Estimated by a model fitted to DFT

tetragonal WSi2 (110)/cubic Rb2Te (111) by ML-estimated r²SCAN+rVV10 (remark: this method failed a lab check: work of separation) => work of separation W_sep 0.59 J/m²
pyrite-type PdAs2 (111)/cubic LuPd (111) by ML-estimated r²SCAN+rVV10 => work of separation W_sep 3.6 J/m²
I41/amd Sn(100) on P6/mmm HfB2(0001) by ML-estimated r²SCAN+rVV10 => work of separation W_sep 3.21 J/m²
monoclinic TaSb2 (20-1)/trigonal B2O3 (01-11) by ML-estimated r²SCAN+rVV10 (remark: this method failed a lab check: work of separation) => work of separation W_sep 0.22 J/m²
Be(0001) on TiO2(100) (rutile structure) by ML-estimated r²SCAN+rVV10 (remark: this method failed a lab check: a work of adhesion's change between two substrates) => work of separation W_sep 1.37 J/m²
cubic Rb2O (100)/orthorhombic BaI2 (100) by ML-estimated r²SCAN+rVV10 => work of separation W_sep 0.29 J/m²
rhombohedral Pd20Te7 (01-12)/cubic ScSe (100) by ML-estimated r²SCAN+rVV10 => work of separation W_sep 1.88 J/m²
antifluorite Ir2P (100)/bcc Mo (110) by ML-estimated r²SCAN+rVV10 => work of separation W_sep 6.36 J/m²
rhombohedral Pt3Te4 (0001)/tetragonal Ti5Te4 (100) by ML-estimated r²SCAN+rVV10 => work of separation W_sep 0.29 J/m²
Pd (001) bonded to GeO2 (100) (rutile structure) by ML-estimated r²SCAN+rVV10 (remark: this method failed a lab check: a work of adhesion's change between two substrates) => work of separation W_sep 0.79 J/m²
Pd(001) on KCl(001) (rock salt structure) by ML-estimated r²SCAN+rVV10 (remark: this method failed a lab check: a work of adhesion's change between two substrates) => work of separation W_sep 0.56 J/m²
Im-3m Ta(110) on Pna21 MgGeN2(100) by ML-estimated r²SCAN+rVV10 (remark: this method failed a lab check: work of separation) => work of separation W_sep 3.1 J/m²